Output of a DFT surrogate (not first-principles results).

Compound, Space group, Case, Functional, Mean lattice thermal conductivity with one isotope of each element at 300 K by the Boltzmann equation in r2SCAN [W/(m K)]
CaZnO2, Pna21, temperature: 300, ML-r2SCAN, 6.8
RbYCdS3, Cmcm, temperature: 300, ML-r2SCAN, 1.50